Within ML-r2SCAN+rVV10, Bi1 N1 Na3 (space group No. 194) is found to have an elastic stiffness C13 of 1 GPa. Within ML-GGA-PBEsol, Mg2CoIn (space group I4/mmm) is found to have a magnetisation μ0M of 0.008 T. LuNd8Mn7O24 (space group P-1) was studied in ML-r2SCAN+U, where its modulus of elasticity equals 191 GPa. Within ML-HSE, F6 Lu1 Mn1 Rb1 (space group No. 62) is found to have an estimated electronic band gap Eg with SOC included of 5.17 eV. Au1 Ga3 Pt1 Zn1 (space group No. 129) was studied in ML-r²SCAN, where its imaginary part of the interband dielectric function at 1.25 eV equals 31.4. Within ML-r²SCAN, Hf1 Pt1 Sn1 (space group No. 216) is found to have a highest transverse thin-film piezoelectric coefficient e31,f of 0.087 C m⁻². Within ML-r²SCAN, Be1 Cd1 Se2 (space group No. 122) is found to have a m*_pol (electron) of 0.201 mₑ. Co1 Cs1 Ni2 Rb1 S4 (space group No. 146) was studied in ML-r²SCAN, where its absolute infrared intensity of the most intense band equals 314 km/mol. Within ML-r2SCAN+rVV10, Ba3 Cd1 Cl2 N2 (space group No. 8) is found to have a density ρ of 5.03 g/cm3. the GaAs0.6875Sb0.3125/GaAs0.8125P0.1875 interface grown on GaAs(001) was studied in ML-HSE06 + spin-orbit coupling, where its estimated Eg(first layer) equals 0.89 eV. Within ML-r2SCAN+rVV10, Mg(0001) on MoN-ended MoN(11−20) (δ-MoN structure) (remark: this method failed a lab check) is found to have a Young contact angle θY of 0 °. Within ML-r2SCANh, a neutral missing N atom in N1 Si1 Ti2 (space group No. 194) is found to have a vacancy-induced change in total magnetic moment of 0.001 μB. The (110) surface of InGa (space group Pm-3m) was studied in ML-r²SCAN, where its mean of the two principal surface stresses (tension positive) equals 1.00 N/m. ordered Mg0.5Zn0.5PaTaN4 (space group No. 63) was studied in ML-r²SCAN, where its effective hole mass for density of states calculations equals 1.55 mₑ. Al2 Ir2 Rh3 Ti1 (space group No. 115) was studied in ML-r²SCAN, where its reflectivity at 650 nm equals 53.7 %. Within ML-r²SCAN, La2SnO5 (space group C2/c) (at 300 K) is found to have a lattice thermal diffusivity of 1.21 mm²/s. B1 La1 N1 Ni1 (space group No. 129) was studied in ML-r²SCAN, where its width of the largest phonon bandgap equals 462 cm-1. Within ML-r²SCAN, Cd1 Mn2 O4 Se2 Sr3 (space group No. 15) is found to have a ⟨ħω_LO⟩ of 35.5 meV. Within ML-r2SCAN+U, Sr2YMoO6 (space group C2/m) is found to have a characteristic Debye temperature Θ of 462 K. Within ML-r2SCAN + spin-orbit coupling, Bi2 Se4 Zn1 (space group No. 227) is found to have a magnitude of the valence-band spin splitting of 0.00 meV. Within ML-r²SCAN, BaSr6Fe (space group C2/c) is found to have a shear sound velocity of 1.51 km/s. Within ML-r2SCAN+rVV10, As1 La4 Sc6 Se10 Sn1 (space group No. 194) is found to have a shear sound velocity of 2.69 km/s. In1 Pt2 Rh4 Zn1 (space group No. 166) was studied in ML-r²SCAN, where its reflectance at the dip equals 60.0 %. Antisite Ge on the In sublattice in Ge1 In1 N3 Zn1 (space group No. 8) (in the growth that favours it most) was studied in ML-r2SCAN+rVV10 with HSE06 band edges (remark: further charges may be stable), where its formation energy at the VBM for charge state 0 equals 0.14 eV. Within ML-r²SCAN, B1 Ca5 Ta4 (space group No. 12) (remark: probably metallic, and in good metals electrons carry most of the heat) is found to have a minimum lattice contribution to the thermal conductivity of 0.491 W m⁻¹ K⁻¹. Au1 Mg1 Ti1 (space group No. 8) was studied in ML-r²SCAN, where its formation enthalpy with spin-orbit coupling equals -0.44 eV/atom. Br4 In2 Rb1 Tl1 (space group No. 10) was studied in ML-r2SCAN+rVV10 shifted to the HSE06 gap, where its threshold energy for direct absorption of 10 per micrometer equals 3.49 eV. Within ML-r²SCAN, Ag2 Bi6 In5 Pt4 Sr4 (space group No. 26) is found to have a reflectivity at 650 nm of 56.6 %. La1 Pt1 Si1 (space group No. 36) was studied in ML-r²SCAN, where its density ρ equals 9.2 g/cm3. Within ML-r²SCAN, Pd8Zn2Ba (space group C2/m) is found to have a formation enthalpy with spin-orbit coupling of -0.41 eV/atom. Within ML-r2SCAN+U, Ge1 La2 Ni1 O6 (space group No. 14) is found to have a maximum magnetic moment on an individual atom of 1.71 μB. Within ML-r²SCAN, Dy3 Ga1 O6 (space group No. 36) is found to have an absolute infrared intensity of the most intense band of 1154 km/mol.